# Values estimated by a neural network for possibly hypothetical materials

[ML-r²SCAN, without spin-orbit coupling, over all directions] Na2HgSnSe4 in C2: electron effective mass = 0.264 m_0
[ML-DFT-r2SCAN] SmPt3Ge in P4mm: G = 57 GPa
[ML-r²SCAN with HSE06 band edges] C22H16N2 in P-1, no. 2, nitrogen monovacancy (V(N)), under the most favorable growth conditions for the defect (remark: further charges may be stable): defect formation energy at mid-gap = 1.60 eV
[ML-DFT-r2SCAN] (1 0 0) ordered Mg0.25Cd0.75Te surface in Amm2, no. 38, from the bulk band edges: VBM depth below vacuum = 5.67 eV
[ML-DFT-r2SCAN] BaCu4Al8 in I4/mmm: bulk modulus B_0 = 94 GPa
[ML-r²SCAN+rVV10] monolayer MoS2 on Pd(100): unrelaxed work of separation W_sep = 1.66 J m-2
[ML-HSE06 + spin-orbit coupling] Si0.4375Ge0.5625/GaAs0.5625P0.4375 on Ge(110) (remark: this method failed a lab check): VBM of Si0.4375Ge0.5625 relative to GaAs0.5625P0.4375 = 0.42 eV
[ML-DFT-r2SCAN] Ti5NbIn6 in Immm, no. 71: bulk modulus B_0 = 104 GPa
[ML-DFT-HSE06] Ga6Fe3SiPtS13 in C2/c, no. 15: predicted band-gap energy = 1.61 eV
[ML-r²SCAN+U+rVV10] TlCdHgCl6 in C2/c, no. 15: electron effective mass = 2.39 m_0
[ML-DFT-HSE06] Rb2GeF4 in Pnma, no. 62: high-frequency dielectric constant ε_∞ = 2.24
[ML-DFT-r2SCAN] V11Sb3P2C4 in R-3m, neutral C vacancy, C-rich: energy of formation = 1.51 eV